Machine-learning estimates, not calculations

Formula; Functional; Remark; Work of separation [J/m²]
Pbcn W2C(010) on I-42m V3S(101); surrogate r2SCAN+rVV10; -; 5.1
TaB(001) (Cmcm) covered by Cu3Al(001) (Pmmn); surrogate r2SCAN+rVV10; -; 4.3
YOF(0001) (R-3m) covered by Cu3PSe4(010) (Pmn21); surrogate r2SCAN+rVV10; -; 0.3
GeAsSe(001) (Pnna) covered by Bi12GeO20(100) (I23); surrogate r2SCAN+rVV10; -; 0.3
Nb2B3(010) (Cmcm) covered by WB2(0001) (P63/mmc); surrogate r2SCAN+rVV10; -; 4.9
Fm-3m LaBi(100) on I4/mcm V5Si3(100); surrogate r2SCAN+rVV10; -; 2.3
TiSi2(010) (Cmcm) covered by FePd(101) (P4/mmm); surrogate r2SCAN+rVV10; -; 3.7
Pd13Te3(100) (Fd-3m) covered by SrPd2(100) (Fd-3m); surrogate r2SCAN+rVV10; -; 2.9
BaMoO4(001) (I41/a) covered by ZnIn2Se4(001) (I-4); surrogate r2SCAN+rVV10; -; 0.6
Ga(010) on top of scheelite-structured CaMoO4(001); surrogate r2SCAN+rVV10; this method failed a lab check: a work of adhesion's change between two substrates; 0.5
CaMg2As2(0001) (P-3m1) covered by WC(11-20) (P-6m2); surrogate r2SCAN+rVV10; this method failed a lab check: work of separation; 1.8
R-3c GaF3(11-20) on P212121 BaGeO3(001); surrogate r2SCAN+rVV10; -; 1
TbNiSb(110) (F-43m) covered by Mo2GaC(0001) (P63/mmc); surrogate r2SCAN+rVV10; this method failed a lab check: work of separation; 3.3
MoC(11-20) (P-6m2) covered by Bi(01-12) (R-3m); surrogate r2SCAN+rVV10; -; 2
PtP2(100) (Pa-3) covered by LiBr(100) (Fm-3m); surrogate r2SCAN+rVV10; -; 0.5
FeSi(110) (P213) covered by Mo(111) (Im-3m); surrogate r2SCAN+rVV10; this method failed a lab check: work of separation; 4.4
Fm-3m GeTe(110) on Pm-3m ScF3(110); surrogate r2SCAN+rVV10; -; 0.4
TiO2(101) (I41/amd) covered by NaHoS2(0001) (R-3m); surrogate r2SCAN+rVV10; -; 0.5
RbNdO2(0001) (R-3m) covered by ScCl3(0001) (R-3); surrogate r2SCAN+rVV10; -; 0.3
Be(0001) on ScB2(10−11) (aluminium diboride structure); surrogate r2SCAN+rVV10; this method has passed no lab check, and failed one on pairs that react; 2.6
BP(111)B (F-43m) covered by NbPd3(112) (I4/mmm); surrogate r2SCAN+rVV10; this method failed a lab check: work of separation; 2.5
ZrRh3(111) (Pm-3m) covered by Rh2P(110) (Fm-3m); surrogate r2SCAN+rVV10; -; 3.8
Pt(100) (Fm-3m) covered by Cu(111) (Fm-3m); surrogate r2SCAN+rVV10; -; 4.1
SiGe(110) (F-43m) covered by Si2N2O(100) (Cmc21); surrogate r2SCAN+rVV10; -; 2.9